1. ErAl3Se6 in P-1, interstitial Al, in the growth that favours it most: ML-r2SCAN with HSE06 band edges (remark: further charges may be stable) formation energy ΔEf with the Fermi level at the center of the bandgap 1.28 eV
2. Li2SnTe3 in Cmc21: ML-r2SCAN and r2SCAN+rVV10 static dielectric constant 9.0
3. (101̄0) La₇Rh₃ surface in P6₃mc, No. 186: ML-r²SCAN workfunction 2.59 eV
4. Na₃Zr₂ClO₆ in Cm, No. 8: ML-r²SCAN hole effective mass mp* 3.5 m0